Surrogate-model predictions

At the estimated DFT-HSE06 level, N at an interstitial site neighboring an Y dopant on an Al site in sapphire (Al<sub>2</sub>O<sub>3</sub>) (remark: shallow levels aren't counted) shows a (0/+) CTL above the VBM of 2.82 eV.